Learned estimates of DFT results for possibly hypothetical materials (not simulated directly)

tetragonal FrRb2HTe in P4/mmm by ML-r2SCAN+rVV10 => hole mass 1.1 m_e
Zr3In on AlGaN2(10-10) by ML-r²SCAN => interface energy -1.0 J/m²
MgS/Si0.9375Sn0.0625 on Hg0.5Cd0.5S(110) by ML-HSE06 with spin–orbit coupling (remark: this method failed a lab check) => hole barrier from the first layer into the second -2.1 eV
(TiO2)0.519(Ta2O5)0.252(Bi2O3)0.23 glass by ML-r2SCAN with HSE06's shift (remark: a learned potential made the glass; this method failed a lab check) => predicted Tauc gap 3.9 eV
orthorhombic ordered In0.5Al0.5N in Pna2_1, H interstitial defect by ML-r2SCAN with HSE06 band edges (remark: further charges may be stable) => transition level above valence band (+1/0) 2.7 eV
amorphous Si54Zr46 oxide by ML-r2SCAN+rVV10 (remark: a learned potential made the glass) => density 3.6 g/cm³
In0.5Al0.5As0.625P0.375/InP interface, (110) orientation, at the in-plane lattice constant of InAs0.9375P0.0625 by ML-HSE06 with spin–orbit coupling (remark: this method failed a lab check) => hole barrier from the first layer into the second 0.1 eV
tetragonal BeSnAs2 in I-42d, Al dopant on a Be site by ML-HSE06 (remark: further charges may be stable) => transition level above valence band (+1/0) 1.3 eV
orthorhombic ZrGe2(001)/hexagonal GaS(0001) contact by ML-r2SCAN+rVV10 with HSE06 band edges (remark: this method failed a lab check) => electron barrier 0.3 eV
tetragonal Ca2PdPt3Sb4 in P-4m2 by ML-r²SCAN => plasma frequency 4.2 eV
amorphous Si70Y13Ta10Zr7 oxide by ML-r2SCAN with HSE06's shift (remark: a learned potential made the glass; this method failed a lab check) => predicted Tauc gap 5.6 eV
monoclinic Cs2Mg3HfSe6 in P2_1/c by ML-r2SCAN+rVV10 => formation energy -1.5 eV/atom
In0.3125Ga0.6875As/In0.125Ga0.875As interface, (001) orientation, at the in-plane lattice constant of Al0.3125Ga0.6875P by ML-HSE06 with spin–orbit coupling (remark: this method failed a lab check) => hole barrier from the first layer into the second 0.1 eV
cubic Ge7Te in Fm-3m by ML-r²SCAN => shear modulus 43 GPa
cubic Sr2NiWO6 in Fm-3m by ML-r2SCAN+U => mean electron effective mass 2.6 m_e
monoclinic C4H12N2O10P2W2(001) slab in P2_1/c, from the bulk band edges by ML-HSE06 => ionization energy 7.6 eV